Compound	Symmetry	Method	Band gap E_g including spin-orbit coupling (r2SCAN) [eV]
hexagonal Y2S3O9	No. 176	ML-r2SCAN with spin–orbit coupling	4.86
NaLiV2Mo2O12	P1	ML-r2SCAN with spin–orbit coupling	2.55
Tl2MnZrSe4	C2/c	ML-r2SCAN with spin–orbit coupling	0.75
CaMg5Cd2Te7S	Imm2	ML-r2SCAN with spin–orbit coupling	2.23
monoclinic C16H20BrN	No. 4	ML-r2SCAN with spin–orbit coupling	3.90
monoclinic Ca3P14	No. 14	ML-r2SCAN with spin–orbit coupling	1.97
monoclinic Mn2As2P2O13	No. 14	ML-r2SCAN with spin–orbit coupling	1.71
rhombohedral Pb3SF3	No. 148	ML-r2SCAN with spin–orbit coupling	0.80
rhombohedral SiSeO3	No. 148	ML-r2SCAN with spin–orbit coupling	3.80
C8H12N2Co3	R-3	ML-r2SCAN with spin–orbit coupling	1.25
monoclinic C2H10O3Se	No. 14	ML-r2SCAN with spin–orbit coupling	4.82
triclinic NiLiRb3P2S6O2	No. 2	ML-r2SCAN with spin–orbit coupling	1.85
monoclinic MnTl2I4	No. 4	ML-r2SCAN with spin–orbit coupling	2.60
cubic Al2CaSe4	No. 206	ML-r2SCAN with spin–orbit coupling	3.17
tetragonal AuFr2Br5	No. 107	ML-r2SCAN with spin–orbit coupling	0.83
rhombohedral HfZnN2	No. 166	ML-r2SCAN with spin–orbit coupling	1.78
orthorhombic SrCrO4 (strontium chromate)	No. 63	ML-r2SCAN with spin–orbit coupling	2.90
LaGd3O4Br4	Amm2	ML-r2SCAN with spin–orbit coupling	4.02
Na7NbO6	R3	ML-r2SCAN with spin–orbit coupling	3.33
triclinic C12H8BrClAs2O4	No. 2	ML-r2SCAN with spin–orbit coupling	3.25
AuGeTe3	P21/c	ML-r2SCAN with spin–orbit coupling	0.23
monoclinic Cd2Ge2SbP3	No. 5	ML-r2SCAN with spin–orbit coupling	0.64
Mg4TeSe2S	P-4m2	ML-r2SCAN with spin–orbit coupling	2.41
tetragonal MgRb2I4	No. 139	ML-r2SCAN with spin–orbit coupling	3.42
Rb2SrCr2O8	R-3m	ML-r2SCAN with spin–orbit coupling	3.24
monoclinic KCaI3 (potassium calcium iodide)	No. 4	ML-r2SCAN with spin–orbit coupling	4.26
trigonal AlYSO6	No. 163	ML-r2SCAN with spin–orbit coupling	5.41
monoclinic C8H4I2B2	No. 15	ML-r2SCAN with spin–orbit coupling	1.85
trigonal RhAgK2Br6	No. 164	ML-r2SCAN with spin–orbit coupling	1.27
Cu2SnPbS8	C2/c	ML-r2SCAN with spin–orbit coupling	0.71
ZnS2O6F2	P-3	ML-r2SCAN with spin–orbit coupling	6.12
triclinic CaSr2Rb4K2F12	No. 2	ML-r2SCAN with spin–orbit coupling	6.64